In2O4Sr (P6_3) by ML-r²SCAN => predicted Eg 2.1 eV
O4RhW (C2/m) by ML-r²SCAN+U+rVV10 => predicted Eg 0.4 eV
Ce5Fe3Ga4Ge6Mn2 (P-4) by ML-r²SCAN => predicted Eg 0.0 eV
Ca3Sb2Ge4 (C2/m) by ML-r²SCAN => predicted Eg 0.0 eV
ThTi5Zn3NiO16 (P-1) by ML-r²SCANh => predicted Eg 3.6 eV
Au3Pd2Ti2 (C2/m) by ML-r²SCAN => predicted Eg 0.0 eV
Ag3Au4Os5 (P4/mmm) by ML-r²SCAN => predicted Eg 0.0 eV
CeCr4BiSe4 (R-3m) by ML-r²SCAN => predicted Eg 0.0 eV
CsK2AgCl4 (Cmcm) by ML-r²SCAN+rVV10 => predicted Eg 3.8 eV
AgLa5O24Os3Sr7 (P-62m) by ML-r²SCAN => predicted Eg 0.0 eV
Te8Li18PuN16O6 (P-1) by ML-r²SCAN+rVV10 => predicted Eg 0.6 eV
DyPtZn6 (P-6m2) by ML-r²SCAN+rVV10 (remark: 4f levels left out) => predicted Eg 0.0 eV